formula; method; remark; hole barrier from the first layer into the second [eV]
BaZr₀.₇₅Sn₀.₂₅O₃/K₀.₅Na₀.₅SbO₃ interface (substrate: PbSnO₃(001)); an ML model of a dielectric-dependent hybrid with spin–orbit coupling; this method failed a lab check; -0.10
PbZr₀.₇₅Ti₀.₂₅O₃/BaZrO₃ interface (substrate: BaSnO₃(001)); an ML model of a dielectric-dependent hybrid with spin–orbit coupling; this method failed a lab check; 1.11